| formula | space group | system | functional | remark | result |
|---|---|---|---|---|---|
| In₃Pt₂ | P4/mmm, tetragonal | - | ML-DFT-r2SCAN | - | sound velocity v_T (shear mode) 1.68 km s⁻¹ |
| C₁₂H₈Cl₄N₂ | C2/c, monoclinic | - | ML-r2SCAN+rVV10 | - | estimated direct band gap 3.11 eV |
| BiFrW₂O₈ | P1̄, triclinic | - | ML-DFT-r2SCAN | - | electronic polarisability 24.9 Å³ per formula unit |
| BaLa2MnO6 | Pmmn | - | ML-r2SCAN+U | - | energy advantage of parallel spin alignment over the best alternative arrangement -6 meV per magnetic atom |
| ScVIr₆ | P4/mmm, tetragonal | - | ML-DFT-r2SCAN | - | Im ε_inter at ħω = 0.5 eV 59 |
| Ba2K4USe6 | P21/c | - | ML-DFT-r2SCAN | - | net magnetization 0.055 T |
| YV₂In₅Ga₃Mo₂ | Cmmm, orthorhombic | - | ML-DFT-r2SCAN | - | transport spin polarization P_t -2 % |
| Au(111)/CaMoO₄(001) | - | - | ML-r2SCAN+rVV10 | this method failed a lab check | contact angle 130 ° |
| SrIr₅ | P6/mmm, hexagonal | - | ML-DFT-r2SCAN | - | ρ_0λ product 7.9 ×10⁻¹⁶ Ω m² |
| Sc₅Rh₄Cu | I4/mmm, tetragonal | - | ML-DFT-r2SCAN | - | abs(P(E_F)) 3.0 % |
| AuPb₂ deposited on SiGe(110) | - | - | ML-r2SCAN with HSE06 band edges | this method failed a lab check | p-type Schottky barrier height 0.18 eV |
| ordered Cd₀.₂Mg₀.₈Te | P3m1, trigonal | at T = 300 K | ML-r2SCAN+rVV10 | - | phonon thermal conductivity 5.3 W m-1 K-1 |
| BiScTe3 | R3m | Zr on Sc's site, in the growth that favours it most | ML-r2SCAN+rVV10 with HSE06 band edges | further charges may be stable | formation energy (charge 0, Fermi level at VBM) 0.80 eV |
| Al₉Zn₂Ge | P4/mmm, tetragonal | - | ML-DFT-r2SCAN | - | absorption cross section per unit volume of a small sphere in water from 700 to 1350 nm 1.09 μm²/μm³ |
| NaGeSbO5 | C2/c | - | ML-DFT-r2SCAN | - | reflectance R (hν < E_g) 0.083 |
| Zr3Ge2P15O45 | P4/mbm | - | ML-r2SCAN+U and HSE06 | - | C13 32 GPa |